Machine-learned estimates follow: all values approximate what the named method would give, and none is a calculation or measurement. Some random noise has been added.

Applied to the amorphous Zr0.9Y0.1O1.95/Si(001) interface with substitutional Sn on the Si site (remark: an idealized interface; a learned potential made the glass), ML-predicted r2SCAN gives the best-site segregation energy (interface minus semiconductor interior) as about -0.3 eV.
Based on ML-predicted r2SCAN, the interface segregation energy (lowest-energy interface site minus semiconductor bulk site) for a single Pd interstitial at the junction of Ta2C and Si(001) (remark: an idealized interface) is estimated at -2.8 eV.
The ML-predicted r2SCAN functional places the interfacial dopant segregation energy for an interface between amorphous Y0.9Hf0.1O1.55 and SiGe3(001) containing Mg at a site normally held by Si (remark: an idealized interface; a learned potential made the glass) at -1.5 eV.
Entry for the Pt interstitial placed at the Mo-on-Si(110) interface (remark: an idealized interface): ML-predicted r2SCAN best-site segregation energy = -2.67 eV.
ML-predicted r2SCAN predicts the segregation energy (minimum dopant energy over interface sites minus its energy within the semiconductor) for one B atom in place of a host Si atom where Re (hcp) meets Si(001) (remark: an idealized interface) to be -1.08 eV.
At the ML-predicted r2SCAN level, the interfacial segregation energy (energy at the preferred interface site, taking the semiconductor interior as zero) for substitutional Te at the interface that Si(001) forms with Zr5Pb3 (remark: an idealized interface) is -2.05 eV.
Within ML-predicted r2SCAN, the segregation energy (dopant energy at the best interface site minus that inside the semiconductor) for the Nb_i defect at the interface between Y3Au2 (relaxed from COD 2018283) and SiGe(001) (remark: an idealized interface) comes to -1.33 eV.
We consider the Mn_i defect at the interface of Si(111) with an overlayer of TiNi2Ga (relaxed from COD 1522461) (remark: an idealized interface), for which the ML-predicted r2SCAN dopant segregation energy (best interface site relative to the semiconductor interior, negative if the interface is preferred) is about -1.1 eV.
ML-predicted r2SCAN puts the segregation energy (best interface site versus semiconductor bulk, negative values favour pile-up) for a substitutional Zn atom at the plane of contact between Hf4CuSi4 (relaxed from COD 7213544) and SiGe(110) (remark: an idealized interface) at -1.4 eV.
Next is the B-on-Ge substitution at the VIr3/Ge(001) interface (remark: an idealized interface), where ML-predicted r2SCAN puts the interfacial segregation energy at -0.62 eV.
Within the ML-predicted r2SCAN approximation, the segregation energy (minimum dopant energy over interface sites minus its energy within the semiconductor) for substitutional Sb at an interface site in the HfRh/Si(111) stack (remark: an idealized interface) takes the value -1.3 eV.
